Machine-learning estimates, not calculations

Ga substituting for Mg beside an Ag_Mg substitution in periclase (MgO) was studied in ML-HSE06 (remark: shallow levels aren't counted), where its transition level below conduction band (+2/+1) equals 6.18 eV.
Within ML-predicted HSE06, a single C atom replacing O paired with W occupying one Hf site at nearest-neighbour distance in monoclinic HfO2 [P21/c] (remark: shallow levels aren't counted) is found to have a thermodynamic charge transition level (-1/-2) from the valence band of 4.77 eV.
Interstitial Ru diffusion in MoS2 [P63/mmc] (bulk 2H, charge +1) was studied in surrogate HSE06, where its kinetic barrier to long-range diffusion equals 1.16 eV.
Within ML-predicted HSE06, silver at a gallium site paired with a chlorine atom at an interstitial site in β-Ga2O3 (remark: shallow levels aren't counted) is found to have a ε(-1/-2) above the valence band maximum of 3.66 eV.
Sr replacing a Ga atom paired with a Zn atom occupying a Ga site in In0.5Ga0.5As, with In and Ga in alternate (001) planes (the real alloy is mostly random) was studied in ML-HSE06, where its binding energy (positive if they attract) (Sr_Ga(0) + Zn_Ga(-1) + h⁺ → Sr_Ga–Zn_Ga(0)) equals 0.24 eV.
A single Mg atom replacing Si next to one Fe atom in place of a host Si atom in α-quartz SiO2 was studied in ML-predicted HSE06, where its reaction energy gain for Fe_Si(0) + Mg_Si(+1) → Fe_Si–Mg_Si(+1) equals 1.59 eV.
Cd on the C site paired with a C vacancy with charge -1 in diamond was studied in ML-estimated r2SCAN, where its long-range migration barrier equals 9.11 eV.
P migration by the vacancy mechanism in TiN [Fm-3m] (rock-salt, on Ti's site, paired with a vacancy of Ti) was studied in ML-predicted r2SCAN, where its activation energy for migration equals 3.63 eV.